ML-RPBE predicts that the (021) surface of Mg2VPt5 in Ibam has a RPBE-calculated adsorption energy E_ads for OOH of 2.7 eV.
ML-r²SCAN with HSE06 band edges gives the interface between AuCu and AlGaN2(000-1) (remark: this method failed a lab check) an electron injection barrier of 3.1 eV.
ML-r²SCAN predicts that SrZnGe in P63/mmc has an orientation-averaged linear expansion coefficient α(300 K) of 15 ppm/°C.
ML-r²SCAN with HSE06 band edges gives HfZn2 on AlP(110) (remark: this method failed a lab check) an electron injection barrier of 0.6 eV.
ML-r²SCAN gives orthorhombic actinium titanium lead oxide (Ac2Ti3Pb3O12) in Amm2, no. 38 an E_f of -2.9 eV per atom.
ML-r²SCAN+rVV10 predicts that amorphous B75Ta25 oxide (remark: a learned potential made the glass) has a gravimetric density of 3.8 g/cc.
ML-r²SCAN gives the (001) surface of Ni4Ta2Rh4O13 in I4/mmm a surface energy σ of 1.2 J m⁻².
ML-HSE predicts that the (001) surface plane of triclinic bismuth cadmium vanadium oxide (BiCd2VO6) in P-1, no. 2 (from the bulk band edges) has an ionisation energy of 7.3 eV.
ML-r²SCAN gives orthorhombic radium strontium calcium oxide (Ra21Sr14CaO36) in Amm2, no. 38 a rigidity modulus of 37 GPa.
ML-r²SCAN+rVV10 gives amorphous aluminum tungsten oxynitride (W/(Al+W) = 0.39, N/(N+O) = 0.08) (remark: a learned potential made the glass) a Young's modulus of 89 GPa.
ML-r²SCAN+rVV10 gives amorphous In39Ge17Te44 (remark: a learned potential made the glass) a formation energy of -0.2 eV per atom.
ML-r²SCAN+U predicts that Sr6PtTi5O18 in C2/m has an estimated bandgap energy of 1.8 eV.